According to ML-r2SCAN, the titanium cadmium hafnium oxide TiCdHfO5 (No. 33) has a mean electron effective mass of 2.34 electron masses.

According to ML-r2SCAN, a (210)-oriented surface of Rh-Sn compound RhSn2 (No. 225) has a work function of 4.47 eV.

According to ML-r2SCAN, the barium magnesium hydride Ba4Mg3H14 (No. 189) has a bulk modulus of 39.5 GPa.

At the ML-r2SCAN level, a-SiO2/a-HfO2 (oxide layer: 75% Ga + 25% Be) (remark: a learned potential made the glass; this method failed a lab check; the HfO2 is largely crystalline) shows a threshold shift of 0.131 V.

According to ML-r2SCAN, K2SrAlAs3F13 (P-6m2) has a formation energy of -2.86 eV per atom.

According to ML-HSEsol, LiInSi2Te6 (No. 9) has a static dielectric constant of 10.0.

According to ML-r2SCAN and r2SCAN+rVV10, the barium beryllium tin telluride BaBeSnTe3 (No. 173) has a static dielectric constant of 19.6.

According to ML-r2SCAN, the ZnS(110)/CuGa2 interface has an interface energy of 0.68 J/m².

According to ML-r2SCAN, a (02-21)-oriented surface of thallium lutetium chloride TlLuCl6 (No. 148) has an ionization potential of 8.04 eV.

At the ML-HSE06 + spin-orbit coupling level, In0.5Al0.4375Ga0.0625As/Al0.5Ga0.5Sb on GaSb(001) (remark: this method failed a lab check) shows an electron barrier from the first layer into the second of 0.81 eV.

According to ML-r2SCAN+rVV10, the potassium sodium calcium chloride K2NaCaCl5 (No. 36) has a hole mass of 5.8 m_e.

At the ML-HSE06 level, MnScN2 (C2/m) shows an electronic permittivity of 8.8.

According to ML-r2SCAN+rVV10, an Os(0001) coating on MoB(110) (α-MoB structure) (remark: this method failed a lab check) has a work of separation of 4.73 J/m².

According to ML-r2SCAN+U+rVV10, the strontium manganese chloride SrMnCl4 (No. 166) has a hole mass of 3.3 m_e.

According to ML-r2SCAN with HSE06 band edges, a Ca-for-Cd substitution in CdGa4As4Se (No. 160) (remark: further charges may be stable) has a transition level above valence band (+1/0) of 0.01 eV.

According to an ML model of the study of a defect (r2SCAN+rVV10, against HSE06's band edges), a Cd-for-Sb substitution in Sb4Se3S3 (No. 26) (remark: further charges may be stable) has a defect's formation energy in mid-gap, under the growth that favours it of 0.38 eV.

At the ML-HSE06 + spin-orbit coupling level, the GaP/Al0.0625Ga0.9375As0.25P0.75 heterojunction, coherently strained to (001)-oriented GaAs (remark: this method failed a lab check) shows a hole barrier from the first layer into the second of -0.04 eV.

According to ML-r2SCAN+U, Cu2GeO4 (No. 141) has a formation energy of -1.23 eV per atom.

At the ML-r2SCAN+rVV10 level, the Co2FeAl(100) [Fm-3m]/NiSi(001) [Pnma] interface (remark: this method failed a lab check) shows a work of separation of 4.75 J/m².

At the ML-r2SCAN level, a (102)-oriented surface of V-Cr-Al compound V2CrAl (No. 123) shows a surface energy of 2.28 J/m².

At the ML-HSE06 level, N on S's site in Bi2S3 (R-3c) (remark: further charges may be stable) shows a transition level above valence band (0/-1) of 0.13 eV.

According to ML-r2SCAN with HSE06 band edges, the Ge(111)/Re interface (remark: this method failed a lab check) has an electron barrier of 0.60 eV.

At the ML-r2SCAN level, the copper hafnium sulfide Cu2HfS3 (No. 12) shows a formation energy of -1.02 eV per atom.

According to ML-r2SCAN, ZrNb3V7Zn4Ru3 (No. 49) has a plasma frequency of 2.42 eV.